We used a machine-learned model to estimate what the named method would give for every value below; these are not calculations or measurements. Some random noise has been added.

Property: complex binding energy for neutral defects (positive = bound); system: the v_Zn-Zr_i associate in cubic ZnS; ML-estimated HSE06 hybrid DFT value: about 6.6 eV.
Our ML-estimated HSE06 hybrid DFT estimate of the E_b (neutral pair from neutral constituents, positive = bound) for a Pt–As defect pair (Pt_i–As_Te) in zinc-blende ZnTe is 1.8 eV.
If ML-estimated r2SCAN meta-GGA is used for CuPd (110) in contact with VN (001) (rock salt structure) across an interface containing 11.9 atoms of O per square nanometre (remark: not checked against measurements), the resulting work of adhesion (energy per area to part the interface into relaxed surfaces, leaving the impurity where the energy is lower) is about 0.5 J m-2.
If you need the pairing energy (neutral pair from neutral constituents, > 0 is attractive) for a vacancy–Pt defect pair ($\mathrm{V_{Cu}}$–$\mathrm{Pt_{i}}$) in cuprite (Cu$_2$O), ML-estimated HSE06 hybrid DFT gives about 3.5 eV.
